Estimates from a network trained on simulations for materials that may not exist

With ML-DFT (r2SCAN), we obtain for C22H22CuN8O4 [P-1] an energy of zero-point lattice vibrations of 209 meV/atom.

With ML-r²SCAN+U, we obtain for Cr3 Mg4 O8 Pt5 S1 [P-1] an energy of zero-point lattice vibrations of 60 meV/atom.

With ML-DFT (r2SCAN), we obtain for rubidium fluoride [Iba2] an energy of zero-point lattice vibrations of 25 meV/atom.

Calculations on ZnMnS2 [P-4m2] with ML-r²SCAN+rVV10 yield an energy of zero-point lattice vibrations of 39 meV/atom.

Calculations on Cs3 In1 S3 [P21/c] with ML-r²SCAN+rVV10 yield an energy of zero-point lattice vibrations of 23 meV/atom.

With ML-DFT (r2SCAN), we obtain for Rb2BaCrTcH14 [P1] an energy of zero-point lattice vibrations of 158 meV/atom.

Calculations on O8 Ra4 Rh1 Sb1 [Cmmm] with ML-DFT (r2SCAN) yield an energy of zero-point lattice vibrations of 48 meV/atom.

Calculations on CoNiSnO4 [Imma] with ML-r²SCAN+U yield an energy of zero-point lattice vibrations of 65 meV/atom.

Calculations on ZnSbF5 [Pbcm] with ML-r²SCAN+rVV10 yield an energy of zero-point lattice vibrations of 46 meV/atom.

Calculations on Hg1 In1 [R-3m] with ML-DFT (r2SCAN) yield an energy of zero-point lattice vibrations of 13 meV/atom.

With ML-DFT (r2SCAN), we obtain for La2CeO5 [Pnma] an energy of zero-point lattice vibrations of 49 meV/atom.

With ML-DFT (r2SCAN), we obtain for Ca4 O8 Pb1 Sn1 [P21/c] an energy of zero-point lattice vibrations of 57 meV/atom.

Calculations on Mg2 Mo1 O6 Se1 [P213] with ML-DFT (r2SCAN) yield an energy of zero-point lattice vibrations of 70 meV/atom.

With ML-r²SCAN+rVV10, we obtain for Ca3 F1 Sb2 [Pnma] an energy of zero-point lattice vibrations of 29 meV/atom.

With ML-DFT (r2SCAN), we obtain for N6 O1 Os2 Ra6 [R-3] an energy of zero-point lattice vibrations of 38 meV/atom.

With ML-DFT (r2SCAN), we obtain for O11 W9 [P63/m] an energy of zero-point lattice vibrations of 64 meV/atom.